Predictions of a model fitted to DFT for possibly hypothetical materials.

We ran ML-r²SCAN+rVV10 on bilayer TaTeSe (remark: this method failed a lab check) and found that its work of adhesion (W_ad) is 0.38 J/m^2.

When the (101) HfW2Mn2 surface [#139] is calculated with ML-r²SCAN, the surface energy per unit area is 2.9 J/m^2.